Surrogate-model predictions

crystal  method  remark  work of separation [J/m²]
R-3m CuCrO2(1-102) on P63/mmc BN(0001)  estimated r2SCAN+rVV10  -  0.5
tetragonal Ti5Te4(110) on tetragonal NbPd3(101)  estimated r2SCAN+rVV10  -  2.2
cubic V3Sn(100) on fcc Pd(100)  estimated r2SCAN+rVV10  -  4.4
rhombohedral La4Ti3O12(10-14) on tetragonal LiOH(001)  estimated r2SCAN+rVV10  -  0.6
orthorhombic PtSi(101) on CrB-type TaB(111)  estimated r2SCAN+rVV10  -  3.6
trigonal GeO2(10-11) on cubic Sc4C3(110)  estimated r2SCAN+rVV10  -  3.6
tetragonal LaOCl(001) on monoclinic SrBi2O4(100)  estimated r2SCAN+rVV10  -  0.2
hexagonal Ti(10-10) on tetragonal Rb2HgO2(101)  estimated r2SCAN+rVV10  this method failed a lab check: work of separation  2.6
Pbcn FeAl3Si2(001) on I4/mmm Pa(110)  estimated r2SCAN+rVV10  -  3.2
Fm-3m ScSb(100) on I4/mmm La2BiO2(101)  estimated r2SCAN+rVV10  -  0.9
orthorhombic IrSi(011) on rhombohedral PdCoO2(01-15)  estimated r2SCAN+rVV10  -  2.9
C40 NbGe2(10-10) on α-BiTaO4(110)  estimated r2SCAN+rVV10  this method failed a lab check: work of separation  1.8
cubic CaS(100) on chalcopyrite MgGeAs2(100)  estimated r2SCAN+rVV10  -  0.7
P63/mmc Ho(0001) on I4/mmm TiGa3(101)  estimated r2SCAN+rVV10  -  3.2
rutile IrO2(100) on hexagonal WC(10-10)  estimated r2SCAN+rVV10  -  2.7
P63mc MoN(10-10) on Pm-3m SrTl(100)  estimated r2SCAN+rVV10  -  1.9
Fm-3m Pd(100) on I4/mmm TiGa3(001)  estimated r2SCAN+rVV10  -  4.2
hexagonal ScB2(10-11) on cubic TiW(110) [bcc (110)]  estimated r2SCAN+rVV10  -  4.1
cubic SrTl(110) on hexagonal CaIn2P2(10-10)  estimated r2SCAN+rVV10  this method failed a lab check: work of separation  0.8
cubic LaH2(111) on cubic Mo3Ge(111)  estimated r2SCAN+rVV10  -  2.7
P6/mmm AlB2(0001) on 4H SiC(0001)A  estimated r2SCAN+rVV10  this method failed a lab check: work of separation  4
tetragonal Pd4Se(001) on tetragonal Ta2B(001)  estimated r2SCAN+rVV10  -  4.9
tetragonal Ti5Se4(100) on tetragonal NbTe4(110)  estimated r2SCAN+rVV10  -  1.1
C15 YRh2(111) on tetragonal W5Si3(101)  estimated r2SCAN+rVV10  -  4.3